Machine-learning estimates, not calculations

Compound; Method; Remark; Result
cubic FeCo(110) deposited on tetragonal AlGaAs2(100) [zincblende (110)]; surrogate r²SCAN+rVV10; this method failed a lab check: work of separation; work per unit area to separate the interface into two free surfaces 2.46 J/m2
trigonal Sc2C(01-11) deposited on hexagonal SrAs(10-10); surrogate r²SCAN+rVV10; this method failed a lab check: work of separation; work per unit area to separate the interface into two free surfaces 1.53 J/m2
trigonal Ta2N(0001) deposited on cubic LuS(100); surrogate r²SCAN+rVV10; -; work per unit area to separate the interface into two free surfaces 2.83 J/m2
P42/mnm FeGa3(001) on F-43m BP(100); surrogate r²SCAN+rVV10; -; work per unit area to separate the interface into two free surfaces 2.81 J/m2
Pm-3m MgAu(110) on P63/mcm Hf5Si3(10-11); surrogate r²SCAN+rVV10; -; work per unit area to separate the interface into two free surfaces 2.34 J/m2
hexagonal CuS(0001) deposited on tetragonal CuAl2(110); surrogate r²SCAN+rVV10; -; work per unit area to separate the interface into two free surfaces 1.73 J/m2
cubic Na(100) deposited on trigonal Sm2O2Se(01-11); surrogate r²SCAN+rVV10; this method failed a lab check: work of separation; work per unit area to separate the interface into two free surfaces 0.64 J/m2
P-6m2 NbN(10-10) on P-421c Pd4S(001); surrogate r²SCAN+rVV10; -; work per unit area to separate the interface into two free surfaces 1.97 J/m2
trigonal SiTe2(10-10) deposited on tetragonal In(101); surrogate r²SCAN+rVV10; -; work per unit area to separate the interface into two free surfaces 0.28 J/m2
P63/mmc Re(10-11) on Pm-3m HfIr3(110); surrogate r²SCAN+rVV10; -; work per unit area to separate the interface into two free surfaces 6.08 J/m2
rhombohedral As(0001) deposited on orthorhombic Co2Si(001); surrogate r²SCAN+rVV10; -; work per unit area to separate the interface into two free surfaces 1.56 J/m2
P6/mmm ZrB2(10-11) on P42/nmc HfO2(100); surrogate r²SCAN+rVV10; this method failed a lab check: work of separation; work per unit area to separate the interface into two free surfaces 1.84 J/m2
cubic LiTl(110) deposited on tetragonal Mo5Ge3(101); surrogate r²SCAN+rVV10; -; work per unit area to separate the interface into two free surfaces 1.84 J/m2
cubic FeNi3(111) deposited on hexagonal Li3P(0001); surrogate r²SCAN+rVV10; this method failed a lab check: work of separation; work per unit area to separate the interface into two free surfaces 1.52 J/m2
cubic ScB12(110) deposited on monoclinic ZrS3(001); surrogate r²SCAN+rVV10; this method failed a lab check: work of separation; work per unit area to separate the interface into two free surfaces 1.57 J/m2
cubic MnS(100) deposited on cubic Cs2SnCl6(100); surrogate r²SCAN+rVV10; -; work per unit area to separate the interface into two free surfaces 0.23 J/m2
Cmcm V2B3(010) on Fm-3m TbTe(100); surrogate r²SCAN+rVV10; -; work per unit area to separate the interface into two free surfaces 2.34 J/m2
cubic Au(100) deposited on orthorhombic Ga(111); surrogate r²SCAN+rVV10; -; work per unit area to separate the interface into two free surfaces 2.27 J/m2
orthorhombic Mo2C(010) deposited on cubic NbRh3(100); surrogate r²SCAN+rVV10; -; work per unit area to separate the interface into two free surfaces 4.87 J/m2
orthorhombic PdP2O6(010) deposited on cubic SrZrO3(100); surrogate r²SCAN+rVV10; -; work per unit area to separate the interface into two free surfaces 0.96 J/m2
tetragonal IrO2(110) deposited on cubic PaIr3(100); surrogate r²SCAN+rVV10; -; work per unit area to separate the interface into two free surfaces 3.85 J/m2
P6222 NbGe2(10-10) on Fm-3m RbBr(110); surrogate r²SCAN+rVV10; this method failed a lab check: work of separation; work per unit area to separate the interface into two free surfaces 0.8 J/m2
P63/mmc Nb2GaC(10-10) on Im-3m W(110); surrogate r²SCAN+rVV10; -; work per unit area to separate the interface into two free surfaces 2.93 J/m2
CuPd(110) on top of HfO2(111) (baddeleyite type); surrogate r²SCAN+rVV10; this method failed a lab check: a work of adhesion's change between two substrates; reversible work per unit area to separate the interface into two free surfaces 1.21 J/m2